Approximate values: calculated results with some random noise added.

For reference, the approximate r2SCAN Eb ((Ti_Hf-V_Si)³⁻ from Ti_Hf⁰ + V_Si³⁻, isolated defects minus complex) for a vacancy–titanium defect pair (V_Si–Ti_Hf) in tetragonal HfSiO₄ (#141) (remark: Ti_Hf–v_Si can rearrange into a lower defect; v_Si can rearrange into a lower defect) is about 0.9 eV.
Q: What is the approximate PBE0 charge-state transition level (1+/0) referenced to the VBM for a silicon–aluminum defect pair (Si_Zr–Al_Zr) in monoclinic ZrO₂ (remark: the host may rearrange around Al_Zr–Si_Zr(+1))? A: 1.3 eV.
Note that the approximate r2SCAN ΔG_seg at grain boundaries for rhodium in iridium at 800 K is about -0.32 eV.
The approximate HSE06 data give the Eb (neutral pair from neutral constituents, isolated defects minus complex) for Zn on Ga's site next to interstitial Li in zinc-blende GaAs (F-43m) as 1.4 eV.
